Surrogate-model predictions

- BeO (P63mc), Pd migration by the interstitial mechanism, wurtzite, charge 0: ML-r2SCAN migration enthalpy 0.75 eV
- SiC (F-43m), mobile interstitial Cr carrying total charge 0, 3C: estimated HSE06 rate-limiting migration barrier 3.23 eV
- HfO2 (P21/c), Cd migration by the interstitial mechanism, monoclinic, charge +2: ML-estimated r2SCAN rate-limiting migration barrier 2.49 eV